Surrogate-model predictions

Crystal; Symmetry; System; Functional; Migration barrier [eV]
CdTe; F-43m; W migration by the interstitial mechanism, zinc-blende, charge 0; estimated HSE06; 1.01
polar orthorhombic hafnia; #29; migration of the Pd interstitial, q=0; estimated r2SCAN; 1.41
orthorhombic nickel monosilicide; #62; Ni-vacancy-assisted migration of Ni-site C; ML-r2SCAN; 2.38
SiC; P63mc; Mn migration by the vacancy mechanism, 4H, on Si's site, paired with a vacancy of Si, charge +2; surrogate r2SCAN; 5.08
fluorite-type calcium fluoride; #225; migration of the Nb interstitial, q=+5; ML-estimated r2SCAN; 2.76
β-silicon nitride; #176; migration of the C interstitial, q=-2; ML-estimated HSE06; 1.12
YF3; Pnma; Pd migration by the interstitial mechanism, orthorhombic, charge +2; ML-predicted r2SCAN; 1.68
tetragonal stannous oxide; #129; migration of the vanadium interstitial, q=+3; surrogate HSE06; 0.91
bixbyite yttria; #206; migration of the Pd interstitial, q=+1; surrogate r2SCAN; 0.86
Al2O3; R-3c; I migration by the interstitial mechanism, corundum, charge +1; ML-estimated r2SCAN; 1.6
zinc-blende boron nitride; #216; N-vacancy-assisted migration of N-site Se, q=+2; estimated r2SCAN; 7.51
gallium(III) phosphide; -; migration of the Ru interstitial, q=+1; ML-predicted HSE06; 0.93